These calculated values have been blurred a little, so none is exact

| crystal | space group | system | method | remark | result |
|---|---|---|---|---|---|
| C | Fd-3m | Sn(C)–Sn(C) | approximate HSE06 | Sn_C–Sn_C(+2) may not be converged | binding energy (positive if they attract) (Fermi level at the valence band's top) -1.35 eV |
| monoclinic Ga2O3 | - | Ge(Ga)–Zr(Ga) | approximate HSE06 | - | binding energy (positive if they attract) (Fermi level at the host's own trapped hole's level) 0.01 eV |
| 2H-MoS2 | P63/mmc | Ta(Mo)–V(S) | approximate HSE06 | - | binding energy (positive if they attract) (Fermi level at the conduction band's bottom) -0.44 eV |
| 4H-CSi | P63mc | As(Si)–O(i) | approximate HSE06 | - | transition level above valence band (+1/-1) 2.37 eV |